Surrogate-model predictions

At the surrogate r2SCAN level, diffusion of nitrogen-site selenium via nitrogen vacancies in wurtzite AlN (#186) (neutral) shows a migration barrier of 5.13 eV.